Properties predicted by machine learning for real and hypothetical materials (not first-principles results)

ML-DFT (r2SCAN) run on Ba3Ag2Pt3 [Cmcm, no. 63] finished: imaginary part of the dielectric constant due to interband transitions at 1 eV = 20.0
ML-DFT (r2SCAN) run on VMn2S4 [Fd-3m, no. 227] finished: imaginary part of the dielectric constant due to interband transitions at 1 eV = 6.8